an ML model of the study of adsorption in HSE06+D4 (starting from r2SCAN's structures) gives USc5C5(111) surface [C2/m] a ΔE_H* (HSE06+D4) of -1.4 eV.

ML-RPBE gives YSi3Ag5Se4S6(001) surface [P1] a ΔE_H (RPBE) of 1.2 eV.

ML-RPBE predicts that the (113) surface of WRh2Zn [P4/mmm] has a ΔE_H (RPBE) of -0.6 eV.

ML-r²SCAN predicts that the (100) surface of Ho3Te2 [Pnma] has an energy of nitrogen adsorption with the regularized-restored SCAN (r²SCAN) functional of -3.2 eV.

ML-RPBE gives Ru3Pt2(001) surface [P4/nmm] a ΔE_H (RPBE) of -0.2 eV.

an ML model of the study of adsorption in HSE06 (starting from r2SCAN's structures) gives ZnCu2Ru(110) surface [Cmcm] an energy of adsorption of CO from the Heyd–Scuseria–Ernzerhof (HSE06) functional of -1.5 eV.

ML-RPBE predicts that the (001) surface of YNi4Cu6Mg2 [Immm] has an E_ads of CO (RPBE) of -1.5 eV.

ML-r²SCAN gives MgVRuO5(211) surface [I-42d] an energy of hydrogen adsorption with the regularized-restored SCAN (r²SCAN) functional of -1.1 eV.

an ML model of the study of adsorption in HSE06 (starting from r2SCAN's structures) predicts that NiCuCd2Zn2(001) surface [P4mm] has an energy of adsorption of OH from the Heyd–Scuseria–Ernzerhof (HSE06) functional of 0.2 eV.

ML-RPBE gives the (01-11) surface of MgV4Si4Sn3O16 [P3m1] a ΔE_H (RPBE) of -0.4 eV.

an ML model of the study of adsorption in HSE06+D4 (starting from r2SCAN's structures) gives the (10-10) surface of Er2Ni12Ge7 [P-6] a ΔE_C* (HSE06+D4) of 2.3 eV.

ML-RPBE gives the (010) surface of Zn7HfNbO4N5 [Cc] a ΔE_C (RPBE) of 3.8 eV.

ML-r²SCAN gives the (112) surface of LiAu2Cd [I-4m2] a DFT-r2SCAN OH adsorption energy of -0.4 eV.

ML-RPBE predicts that SiRh(100) surface [Pnma] has a ΔE_N (RPBE) of 0.7 eV.

ML-RPBE gives NbPt5(10-11) surface [P-62m] a ΔE_O (RPBE) of -0.1 eV.

an ML model of the study of adsorption in HSE06+D4 (starting from r2SCAN's structures) gives Rh2ZrGa(100) surface [Fm-3m] a ΔE_O* (HSE06+D4) of -1.3 eV.

an ML model of the study of adsorption in HSE06 (starting from r2SCAN+rVV10's structures) predicts that Ir5GaAs(001) surface [P4/mmm] has a DFT-HSE06 adsorption energy of atomic sulfur of -1.6 eV.

ML-RPBE predicts that Ce2HfAl3Cu9(011) surface [P-1] has a ΔE_H (RPBE) of -0.6 eV.

an ML model of the study of adsorption in HSE06+D4 (starting from r2SCAN+rVV10's structures) predicts that the (001) surface of S [Pbcn] has an adsorption energy E_ads of CO calculated using HSE06 with the D4 dispersion correction of -0.2 eV.

ML-RPBE predicts that the (001) surface of In4Ag8Te3S15 [P4/nmm] has a ΔE_O (RPBE) of 1.8 eV.

ML-RPBE gives Cr3Ir3N2(001) surface [Pmmm] a ΔE_S (RPBE) of -1.3 eV.

ML-r²SCAN predicts that ZrTiV4(110) surface [I-4m2] has an energy of nitrogen adsorption with the regularized-restored SCAN (r²SCAN) functional of -3.3 eV.

ML-r²SCAN gives Co4O(100) surface [Pm-3m] an energy of hydrogen adsorption with the regularized-restored SCAN (r²SCAN) functional of -0.6 eV.

ML-BEEF-vdW, on RPBE's structures gives Hf4Zr3(10-11) surface [P6_3/m] an OOH adsorption energy (BEEF-vdW) of 1.4 eV.

ML-BEEF-vdW, on RPBE's structures predicts that the (105) surface of Zn2IrGa [Immm] has an E_ads(H) from BEEF-vdW of -0.3 eV.

an ML model of the study of adsorption in HSE06+D4 (starting from r2SCAN's structures) predicts that the (0001) surface of Co10Ni3Ga30 [R-3m] has a ΔE_H* (HSE06+D4) of -0.6 eV.

ML-RPBE gives the (11-21) surface of Cs2BaSiO4 [P-31m] a ΔE_N (RPBE) of 1.8 eV.

ML-RPBE gives Nb2Co2AlBi(112) surface [I-42d] a ΔE_O (RPBE) of -1.7 eV.

an ML model of the study of adsorption in HSE06+D4 (starting from r2SCAN's structures) predicts that KFeP(201) surface [P4/nmm] has a ΔE_H* (HSE06+D4) of -0.2 eV.

ML-RPBE predicts that LaVAl2(0001) surface [P6_3/mmc] has an E_ads of CH3 (RPBE) of 0.2 eV.

an ML model of the study of adsorption in HSE06+D4 (starting from r2SCAN+rVV10's structures) gives SiNi6SnO10(001) surface [I-4] a ΔE_H* (HSE06+D4) of -1.0 eV.

ML-r²SCAN predicts that TaPt(103) surface [P4/nmm] has an energy of hydrogen adsorption with the regularized-restored SCAN (r²SCAN) functional of -0.8 eV.